# Properties predicted by machine learning for materials that may not exist (not calculations)

formula & functional & remark & electron barrier from the first layer into the second [eV] \\
\hline
Sr$_{0.5}$Pb$_{0.5}$TiO$_3$–SrSnO$_3$ heterointerface, coherently strained to (001)-oriented AgNbO$_3$ & an ML model of a dielectric-dependent hybrid + SOC & this method failed a lab check & 0.3 \\
Y0.5Bi0.5ScO3/KTaO3 on NdLuO3(001) & an ML model of a dielectric-dependent hybrid + SOC & this method failed a lab check & -1.2 \\
KNbO$_3$–Ba$_{0.5}$Ca$_{0.5}$Sn$_{0.75}$Ti$_{0.25}$O$_3$ heterointerface, coherently strained to (001)-oriented GdScO$_3$ & an ML model of a dielectric-dependent hybrid + SOC & this method failed a lab check & 1.7 \\
SrSnO3/Sr0.5Pb0.5Hf0.75Ti0.25O3 on SrTiO3(001) & an ML model of a dielectric-dependent hybrid + SOC & this method failed a lab check & 0.5 \\
KTaO$_3$–NaNbO$_3$ heterointerface, coherently strained to (001)-oriented PbTiO$_3$ & an ML model of a dielectric-dependent hybrid + SOC & this method failed a lab check & -0.3 \\
β-Al$_{0.5}$In$_{0.25}$Ga$_{1.25}$O$_3$–β-In$_{0.5}$Ga$_{1.5}$O$_3$ heterointerface, coherently strained to (010)-oriented β-Al$_{0.75}$In$_{0.5}$Ga$_{0.75}$O$_3$ & an ML model of a dielectric-dependent hybrid + SOC & this method failed a lab check & -0.6 \\
AgNbO$_3$–PbTi$_{0.25}$Ge$_{0.75}$O$_3$ heterointerface, coherently strained to (001)-oriented SrHf$_{0.25}$Ti$_{0.75}$O$_3$ & an ML model of a dielectric-dependent hybrid + SOC & this method failed a lab check & 0.5 \\
Ca$_{0.5}$Pb$_{0.5}$Zr$_{0.25}$Ti$_{0.75}$O$_3$–SrTiO$_3$ heterointerface, coherently strained to (001)-oriented SrTiO$_3$ & an ML model of a dielectric-dependent hybrid + SOC & this method failed a lab check & 0.0 \\